Machine-learning estimates, not calculations

R-3m PtCoO2(0001) on P21/c MoO2(100) by estimated r²SCAN+rVV10 => work of separation 3.72 J/m²
trigonal HfTe2(0001)/tetragonal SrWO4(112) by estimated r²SCAN+rVV10 (remark: this method failed a lab check: work of separation) => work of separation 0.32 J/m²
NaCl-type InTe(111)/face-centered cubic Pt(110) by estimated r²SCAN+rVV10 => work of separation 2.92 J/m²
P4/nmm AgLaOS(102) on Fd-3m Ge(100) by estimated r²SCAN+rVV10 => work of separation 1.31 J/m²
monoclinic NbAs2(001)/trigonal Ti2O(01-11) by estimated r²SCAN+rVV10 => work of separation 2.9 J/m²
Cr(110) on B-terminated aluminium diboride-structured MgB2(0001) by estimated r²SCAN+rVV10 (remark: this method has passed no lab check, and failed one on pairs that react) => work of separation 5.99 J/m²
D019 Ti3Al(0001)/trigonal SrMg2N2(0001) by estimated r²SCAN+rVV10 (remark: this method failed a lab check: work of separation) => work of separation 2 J/m²
Cmcm Hf3AlN(010) on I41md NbAs(001) by estimated r²SCAN+rVV10 => work of separation 4.61 J/m²
delafossite PtCoO2(0001)/rhombohedral LiPb(11-20) by estimated r²SCAN+rVV10 => work of separation 3.68 J/m²
orthorhombic Ni3B(010)/hexagonal Ti(0001) by estimated r²SCAN+rVV10 => work of separation 5.81 J/m²
tetragonal TiGa3(101)/Cu3Au-type VIr3(100) by estimated r²SCAN+rVV10 => work of separation 4.68 J/m²
tetragonal CuGaSe2(110)/B3 AlSb(110) by estimated r²SCAN+rVV10 => work of separation 0.51 J/m²
tetragonal Nb3Si2(100)/face-centered cubic Pb(110) by estimated r²SCAN+rVV10 => work of separation 2.12 J/m²
body-centered cubic W(110)/rhombohedral SrCN2(11-20) by estimated r²SCAN+rVV10 (remark: this method failed a lab check: work of separation) => work of separation 1.02 J/m²
full-Heusler Co2FeAl(110)/hexagonal PtSb(10-10) by estimated r²SCAN+rVV10 => work of separation 2.61 J/m²
Cr(110) on OsB2(210) (ruthenium diboride structure) by estimated r²SCAN+rVV10 (remark: this method has passed no lab check, and failed one on pairs that react) => work of separation 4.09 J/m²